Rough figures, taken from calculations and perturbed at random

Q: What does approximate DFT-HSE06 give for a defect pair of Hf-site Y and the O vacancy in hafnium dioxide [#29]?
A: The charge-state transition level (-1/-3) referenced to the VBM is 5.48 eV.